Estimates, from a fitted model

We take the ML-estimated rigidity of Al₇Mg₄V to be 41 GPa.

Chapter 3 focuses on cubic Ba₀.₄₂Cd₄Sb₈.₂Sn₃.₈ (Im-3, #204), with an ML-estimated Debye temperature of 176 K.